None of the values below was calculated or measured; each is a machine-learned estimate of what the named method would yield. Some random noise has been added.

This section concerns a substitutional B atom at the interface that Ge(001) forms with CaGe (CrB type) (remark: an idealized interface), whose segregation energy (best interface site versus semiconductor bulk, negative values favour pile-up) in surrogate r2SCAN is 0.2 eV.
In surrogate r2SCAN, the segregation energy (dopant energy at the best interface site minus that inside the semiconductor) associated with one S atom in place of a host Ge atom where Ni3Si meets Ge(111) (remark: an idealized interface) is about -2.9 eV.
The interface segregation energy that surrogate r2SCAN assigns to a single As atom replacing Si at the SiGe(001) face beneath a layer of Y3Si5 (remark: an idealized interface) is -0.60 eV.
If surrogate r2SCAN is used for an extra Zn atom between lattice sites at the boundary between Si(111) and a film of PtGa2 (fluorite type) (remark: an idealized interface), the resulting interface segregation energy (referenced to the dopant inside the semiconductor, negative if the best interface site attracts it) is -1.2 eV.
Our surrogate r2SCAN estimate of the segregation energy (negative when the best interface site is more stable than a site inside the semiconductor) for an interface between HfSi and SiGe(110) containing Nb at an interstitial site (remark: an idealized interface) is -2.8 eV.
Next is an interstitial C atom at the Si(001) face beneath a layer of ZrW2 (remark: an idealized interface), where surrogate r2SCAN puts the bulk-to-interface transfer energy (dopant energy at the best interface site minus that in the semiconductor) at -2.2 eV.
We report the surrogate r2SCAN dopant segregation energy for Se at a site normally held by Si at the Si(001) face beneath a layer of Lu (remark: an idealized interface) as about -3.13 eV.
Surrogate r2SCAN puts the best-site segregation energy for the Zr interstitial at the plane of contact between HfGe (FeB type) and Si(001) (remark: an idealized interface) at -3.71 eV.
Our surrogate r2SCAN estimate of the interface segregation energy (referenced to the dopant inside the semiconductor, negative if the best interface site attracts it) for Pt2Ge on Ge(001) with an interstitial Ti atom at the interface (remark: an idealized interface) is -2.73 eV.
The entry for S substituting for Ge in the interfacial region of Y5Ge3 (Mn5Si3 type)/Ge(111) (remark: an idealized interface) records the surrogate r2SCAN segregation energy (dopant energy at the best interface site minus that inside the semiconductor) as -3.92 eV.
Evaluating the interfacial dopant segregation energy for a single As atom replacing Ge at the boundary between Ge(001) and a film of Pb (fcc) (remark: an idealized interface) with surrogate r2SCAN gives -1.4 eV.
What does surrogate r2SCAN give for the interfacial dopant segregation energy of the Te_Ge substitutional defect placed at the Ru2Si-on-Ge(110) interface (remark: an idealized interface)? -2.3 eV.
The segregation energy per dopant atom for an extra Nb atom between lattice sites at the buried interface of amorphous La0.6Sc0.4O1.5-covered SiGe(001) (remark: an idealized interface; a learned potential made the glass), according to surrogate r2SCAN, is about -1.72 eV.
The surrogate r2SCAN segregation energy (minimum dopant energy over interface sites minus its energy within the semiconductor) for In substituting for Si in the interfacial region of Cr/Si(001) (remark: an idealized interface) is about -1.4 eV.
Surrogate r2SCAN | interstitial Ru at the interface of TiN (rock salt) on Si(110) (remark: an idealized interface) | interfacial segregation energy | -2.91 eV
Evaluating the segregation energy for one O atom in an interstitial position at the buried interface of WGe2-covered Si(111) (remark: an idealized interface) with surrogate r2SCAN gives -0.19 eV.
